Estimates for ideal, clean interfaces

Mn5Ge3(10-10) on top of Sr3SnO(100) was studied in estimated r²SCAN+rVV10, where its interfacial work of separation equals 1.5 J/m^2.